Ni₃Sn₄(100) on a GaSb(110) substrate
functional: ML-r²SCAN+rVV10 with HSE06 band edges
remark: this method failed a lab check
electron barrier: 0.6 eV

Pt₂Si(112) on a MgO(100) substrate
functional: ML-r²SCAN+rVV10 with HSE06 band edges
remark: this method failed a lab check
electron barrier: 4.1 eV

PtSn₂(111) on an AgScSe₂(101̄0) substrate
functional: ML-r²SCAN+rVV10 with HSE06 band edges
remark: this method failed a lab check
electron barrier: 0.7 eV

WN(101̄0) on a Ge(111) substrate
functional: ML-r²SCAN+rVV10 with HSE06 band edges
remark: this method failed a lab check
electron barrier: 0.6 eV